Predictions of a model fitted to DFT (not calculations):

[ML-r2SCAN] tetragonal SmTaO₄ (I4₁/a, #88): elastic constant (C33) = 214 GPa
[ML-r2SCAN] hexagonal Mo₄GaZrC₂ (P-6m2, #187): elastic constant (C33) = 338 GPa
[ML-r²SCAN+rVV10] monoclinic Ba₂GaSnP (P2₁/m, #11): elastic constant (C33) = 51 GPa
[ML-r2SCAN] hexagonal LaSc₆AlW₂O₁₈ (P6₃, #173): elastic constant (C33) = 283 GPa
[ML-r²SCAN+rVV10] monoclinic Ba₄CuN₃ (P2/m, #10): elastic constant (C33) = 60 GPa
[ML-r2SCAN] triclinic Ti₂Fe₂CoGaSn₂ (P-1, #2): elastic constant (C33) = 201 GPa
[ML-r²SCAN+rVV10] Sr12H16CuN2O8 (P-1): elastic constant (C33) = 87 GPa
[ML-r²SCAN+rVV10] tetragonal BiIn₂S₄ (P4/nnc, #126): elastic constant (C33) = 62 GPa
[ML-r2SCAN] orthorhombic Mn₆IrAl (Amm2, #38): elastic constant (C33) = 198 GPa
[ML-r²SCAN+U] orthorhombic NiTi₂O₄ (Pnma, #62): elastic constant (C33) = 325 GPa
[ML-r2SCAN] V3Zn4 (P21/m): elastic constant (C33) = 188 GPa
[ML-r2SCAN] tetragonal Sr₃WRuO₇ (I4mm, #107): elastic constant (C33) = 240 GPa